# A fitted model's guesses for known or invented materials (not first-principles results)

formula	functional	n-SBH [eV]
Na(110) on a thortveitite-type Sc₂Si₂O₇(111) substrate	ML-r²SCAN+rVV10 with HSE06 band edges	1.12
TiN(001) on MgGa2O4(001) (spinel structure)	ML-r²SCAN+rVV10 with HSE06 band edges	0.45
Zn(0001) on C(110) (diamond structure)	ML-r²SCAN+rVV10 with HSE06 band edges	4.01
Nb(110) on a fluorite-type CdF₂(110) substrate	ML-r²SCAN+rVV10 with HSE06 band edges	-0.04
Cr(110) on a zircon-type HfSiO₄(101) substrate	ML-r²SCAN+rVV10 with HSE06 band edges	2.99
Cu(111) on KBr(110) (rock salt structure)	ML-r²SCAN+rVV10 with HSE06 band edges	2.30
CuZn(110) on V2O5(001) (shcherbinaite structure)	ML-r²SCAN+rVV10 with HSE06 band edges	0.48
Re(0001) on a Sn-terminated orthorhombic perovskite-type SrSnO₃(010) substrate	ML-r²SCAN+rVV10 with HSE06 band edges	0.72
Al(111) on a rhombohedral perovskite-type LaAlO₃(112̄0) substrate	ML-r²SCAN+rVV10 with HSE06 band edges	1.04
Au(111) on a Hf-terminated orthorhombic perovskite-type SrHfO₃(010) substrate	ML-r²SCAN+rVV10 with HSE06 band edges	3.30
Os(0001) on a wolframite-type MgWO₄(010) substrate	ML-r²SCAN+rVV10 with HSE06 band edges	0.76
Pb(001) on SrMoO4(001) (scheelite structure)	ML-r²SCAN+rVV10 with HSE06 band edges	0.86
Tl(0001) on a monoclinic tungsten trioxide-type WO₃(010) substrate	ML-r²SCAN+rVV10 with HSE06 band edges	0.07
CuPd(110) on a BN(0001) (layered boron nitride type) substrate	ML-r²SCAN+rVV10 with HSE06 band edges	3.32
W(110) on a shcherbinaite-type V₂O₅(001) substrate	ML-r²SCAN+rVV10 with HSE06 band edges	0.37
Ni(111) on BiOCl(001) (matlockite structure)	ML-r²SCAN+rVV10 with HSE06 band edges	-0.09
Cu(001) on a zabuyelite-type Li₂CO₃(001) substrate	ML-r²SCAN+rVV10 with HSE06 band edges	3.72
Mg(0001) on an antifluorite-type Li₂O(111) substrate	ML-r²SCAN+rVV10 with HSE06 band edges	5.01
Ru(0001) on Ta2O5(110) (B-type pentoxide structure)	ML-r²SCAN+rVV10 with HSE06 band edges	1.81
Sn(100) on an orthorhombic perovskite-type LaInO₃(001) substrate	ML-r²SCAN+rVV10 with HSE06 band edges	1.35
CuAu(101) on a wurtzite-type ZnO(112̄0) substrate	ML-r²SCAN+rVV10 with HSE06 band edges	0.38
Al(111) on a rock salt-type LiF(001) substrate	ML-r²SCAN+rVV10 with HSE06 band edges	5.08
TiAl(101) on a La-terminated X1 oxyorthosilicate-type La₂SiO₅(010) substrate	ML-r²SCAN+rVV10 with HSE06 band edges	1.69
Rh(111) on MgTiO3(10−14) (ilmenite structure)	ML-r²SCAN+rVV10 with HSE06 band edges	1.54